{"compound": "P63/mmc Zn(0001)/R-3m MoIn2(01-12) interface, lattice match 4", "method": "ML-r2SCAN+rVV10", "contact potential [eV]": 0.1}
{"compound": "Cmcm TaB(010) on P-3m1 HfTe2(0001)", "method": "ML-r2SCAN+rVV10", "contact potential [eV]": -0.4}